Provenance: each value below was estimated by a machine-learned model emulating the named method, and none was calculated or measured. Some random noise has been added.

In this work, the pairwise binding energy for a pair of adjacent defects in monolayer MoTe2 comprising the Mg_Te substitutional defect and one Ca atom in place of a host Te atom (remark: all defects neutral) at the ML-estimated HSE06 level is about 1.5 eV.
For a system consisting of interstitial C complexed with interstitial Cu in h-boron nitride, the ML-estimated HSE06 Eb (positive means attraction) for neutral defects is 4.5 eV.
As for F on C's site next to interstitial Ni in 3C-SiC (F-43m), the binding energy (positive if they attract) (between neutral defects) with ML-estimated HSE06 comes out at about 3.10 eV.
According to ML-estimated r2SCAN, the segregation energy (final minus initial energy as the dopant leaves the semiconductor interior for the best interface site) for the Sc_i defect at the boundary between Si(110) and a film of LaGa2 (relaxed from COD 8101139) (remark: an idealized interface) equals -1.92 eV.
Our ML-estimated r2SCAN estimate of the segregation energy (energy change on moving the dopant from inside the semiconductor to its most stable interface site) for the C_i defect at the interface between Hf2La2O7 and Si(001) (remark: an idealized interface; a learned potential made the glass) is 0.3 eV.
For reference, the ML-estimated HSE06 binding energy (positive if they attract) (between neutral defects) for Cu on Si's site next to Ga on Si's site in HfSiO4 (I41/amd) is 0.52 eV.
Turning to Be on Si's site next to interstitial Mn in diamond cubic Si (Fd-3m), the ML-estimated HSE06 pairing energy (positive means attraction) for neutral defects amounts to 2.0 eV.
The ML-estimated r2SCAN+rVV10 result for the impurity-modified work of separation of the NiAl(110)/C40-structured VSi2(11-21) interface with Cl at an areal density of 10.5 nm^-2 (remark: this method has passed no lab check, and failed one on pairs that react) is 1.0 J/m².
The predicted binding energy (positive if they attract) (between neutral defects) for the Zr–Bi complex (Zr_i–Bi_O) in tetragonal germanium dioxide, using ML-estimated HSE06, is about -0.06 eV.
ML-estimated r2SCAN | the V3Si/SiGe(001) interface with a substitutional Al atom (remark: an idealized interface) | interfacial dopant segregation energy | -0.8 eV
The relaxed work of separation (cost per unit area of detaching the film, with the impurity on the more favourable face) that ML-estimated r2SCAN assigns to calcium hexaboride-structured YB6(111) coated with Ag(111), with 0.46 ML of C at the boundary (remark: not checked against measurements) is 0.8 J/m².
